* Hf$_5$Si$_3$ contact to diamond(110): ML-r²SCAN with HSE06 band edges (remark: this method failed a lab check) n-SBH 4.31 eV
* (001) O$_7$Se$_2$Zn$_2$ surface (space group P1, triclinic): ML-r2SCAN specific surface energy 0.37 J m⁻²
* B$_2$Se$_6$Sr (space group Cmce, orthorhombic), $\mathrm{K_{B}}$: ML-r²SCAN+rVV10 with HSE06 band edges (remark: further charges may be stable) trap level E$_t$ − E$_v$ (-/0) 1.08 eV
* AlHfMnRu (space group P2$_1$/m, monoclinic): ML-r2SCAN Drude plasma frequency 2.56 eV
* glassy Si$_{15}$Se$_{61}$S$_{24}$: ML-r²SCAN+D3 (remark: a learned potential made the glass) formation energy -0.16 eV per atom
* Sr6NdFe(BO3)6 (space group R-3): ML-r²SCAN+U (remark: without LO-TO splitting) ω$_{max}$(Γ) 1347 1/cm
* amorphous Si69Ge31 oxide: ML-r²SCAN+rVV10 (remark: a learned potential made the glass) Young's modulus (Y) 60 GPa
* Y19Ge4TeAu7Se7 (space group Pnma): ML-r2SCAN heat of formation -1.40 eV per atom
* N$_2$NaTa (space group R3, rhombohedral): ML-r2SCAN high-frequency dielectric constant ε$_∞$ (r2SCAN) 5.02
* BeI$_3$Rb (space group C2/m, monoclinic): ML-r²SCAN+rVV10 average electron effective mass 0.71 m_e
* Cs$_2$P$_3$(001) [Fmmm]/PbZrO$_3$(011) [Pbam] interface: ML-r²SCAN+rVV10 (remark: this method failed a lab check) work of separation 0.43 J m⁻²
* CaIn$_2$S$_4$Sc$_4$Si$_2$SrY$_2$ (space group P2$_1$/m, monoclinic): ML-r2SCAN shear modulus 44.5 GPa
* La3YTe6 (space group R3), temperature: 300: ML-r2SCAN Tr(κ$_L$)/3 of the isotopically pure material at 300 K (BTE, r2SCAN functional) 1.49 W/mK
* glassy Si$_{0.69}$Al$_{0.23}$Y$_{0.08}$O$_{1.435}$N$_{0.273}$: ML-HSE06 (remark: a learned potential made the glass) predicted electronic gap counting tail states 4.91 eV
* TiO$_2$(110) [P4$_2$/mnm] on top of RbTbSe$_2$(0001) [R-3m]: ML-r²SCAN+rVV10 with HSE06 band edges (remark: 4f levels left out) valence band offset E$_v$(film) − E$_v$(substrate) -2.75 eV
* TaNb/a-Al$_2$O$_3$: ML-r2SCAN (remark: a learned potential made the glass) work of separation with slabs frozen at the interface geometry 2.99 J m⁻²
* As$_2$O$_5$(100) [P2$_1$2$_1$2$_1$]/HfSe$_2$(0001) [P-3m1] interface: ML-r²SCAN+rVV10 (remark: this method failed a lab check) work of separation 0.27 J m⁻²
* Bi$_2$La$_7$N$_2$Si (space group I4/mmm, tetragonal): ML-r²SCAN+rVV10 bulk modulus B$_0$ 67 GPa
* glassy 30.7In$_2$O$_3$·36.6HfO$_2$·20.9TiO$_2$·11.8SnO$_2$: ML-r2SCAN (remark: a learned potential made the glass) static k value 18.4
* Ag(111)/C-ended W$_2$C(110) (ζ-Fe2N structure) stack: ML-r²SCAN+rVV10 (remark: this method failed a lab check) work of separation 1.99 J m⁻²
* Al0.375Ga0.625Sb/Al0.125Ga0.875As0.8125Sb0.1875 on GaAs(001): ML-HSE06 + SOC (remark: this method failed a lab check) conduction band offset E$_c$(second layer) − E$_c$(first layer) 0.02 eV
* Ba(OH)$_2$(H$_2$O) (2L): ML-r²SCAN+rVV10 (remark: this method failed a lab check) work of separation 0.578 J m⁻²
* BaSr3Hf4O12 (space group P4/mmm), (201) surface: ML-r2SCAN specific surface energy 1.40 J m⁻²
* glassy Ge$_{19}$As$_{56}$N$_{25}$: ML-r2SCAN (remark: a learned potential made the glass) static k value 14.1